Machine-learning estimates, not calculations

pentatungsten trisilicide (101) with a sodium(110) overlayer
functional: ML-predicted r2SCAN+rVV10
remark: this method has passed no lab check, and failed one on pairs that react
interfacial work of separation: 1.5 J/m2

Pm3̄m TiIr₃(110)/P6₃/mmc titanium(101̄1) interface
functional: ML-predicted r2SCAN+rVV10
interfacial work of separation: 6.75 J/m2

Cmcm NbB(111) on Fm-3m Ag(100)
functional: ML-predicted r2SCAN+rVV10
interfacial work of separation: 2.74 J/m2

Fd3̄m LaMg₂(111)/R3̄ CaSnF₆(011̄2) interface
functional: ML-predicted r2SCAN+rVV10
remark: this method failed a lab check: work of separation
interfacial work of separation: 3.39 J/m2

P6/mmm NbAu₂(101̄1)/Fm3̄m hafnium carbide (100) interface
functional: ML-predicted r2SCAN+rVV10
interfacial work of separation: 2.34 J/m2

Pm3̄m barium stannate (100)/Pm3̄m cesium auride (110) interface
functional: ML-predicted r2SCAN+rVV10
interfacial work of separation: 0.96 J/m2

Fm-3m Al(111) on C2/m TaSb2(10-1)
functional: ML-predicted r2SCAN+rVV10
interfacial work of separation: 1.03 J/m2

Fm3̄m thorium dioxide (111)/R3̄m bismuth telluride (0001) interface
functional: ML-predicted r2SCAN+rVV10
interfacial work of separation: 0.34 J/m2

C2/c niobium pentoxide (100)/4H silicon carbide (112̄0) interface
functional: ML-predicted r2SCAN+rVV10
interfacial work of separation: 2.48 J/m2

P4/mbm Ta₃B₂(110)/C2/m CuAl(001) interface
functional: ML-predicted r2SCAN+rVV10
interfacial work of separation: 3.82 J/m2

Pm-3m LaSn3(110) on Pm-3m CoAl(110)
functional: ML-predicted r2SCAN+rVV10
interfacial work of separation: 2.31 J/m2

Im3̄m chromium(111)/P6₃/mcm Hf₅Ge₃(0001) interface
functional: ML-predicted r2SCAN+rVV10
interfacial work of separation: 3.55 J/m2

Pm3̄n Mo₃Ge(100)/Fm3̄m holmium monotelluride (100) interface
functional: ML-predicted r2SCAN+rVV10
interfacial work of separation: 2.04 J/m2

Pm3̄m TbMg(111)/P6₂22 tantalum digermanide (101̄1) interface
functional: ML-predicted r2SCAN+rVV10
interfacial work of separation: 2.82 J/m2

I4₁/a CaZnF₄(101)/I4̄2d zinc germanium phosphide (101) interface
functional: ML-predicted r2SCAN+rVV10
interfacial work of separation: 0.88 J/m2

Fm3̄m aluminum(100)/P6/mmm tantalum diboride (101̄2) interface
functional: ML-predicted r2SCAN+rVV10
interfacial work of separation: 3.15 J/m2

P6/mmm YCo5(10-10) on Cmcm BaZnOS(011)
functional: ML-predicted r2SCAN+rVV10
remark: this method failed a lab check: work of separation
interfacial work of separation: 1.62 J/m2

P-6m2 LiPd(10-10) on R-3m KErS2(0001)
functional: ML-predicted r2SCAN+rVV10
remark: this method failed a lab check: work of separation
interfacial work of separation: 0.39 J/m2

P63/mmc Ti2AlC(0001) on C2/c CaAl4O7(100)
functional: ML-predicted r2SCAN+rVV10
remark: this method failed a lab check: work of separation
interfacial work of separation: 2.3 J/m2

Fm-3m Th(111) on P4/mmm TiAlN2(001) [rock salt (100)]
functional: ML-predicted r2SCAN+rVV10
interfacial work of separation: 2.11 J/m2

I4/m Ta4N5(001) on P6/mmm LaZn5(11-21)
functional: ML-predicted r2SCAN+rVV10
interfacial work of separation: 2.2 J/m2

P6/mmm hafnium diboride (0001)/Pnma yttrium orthoaluminate (001) interface
functional: ML-predicted r2SCAN+rVV10
remark: this method failed a lab check: work of separation
interfacial work of separation: 2.42 J/m2

R-3m KLaO2(10-14) on Fm-3m SrO(100)
functional: ML-predicted r2SCAN+rVV10
interfacial work of separation: 1.3 J/m2

C2/c zirconium molybdate (201̄)/R3̄m NaTmS₂(0001) interface
functional: ML-predicted r2SCAN+rVV10
interfacial work of separation: 0.6 J/m2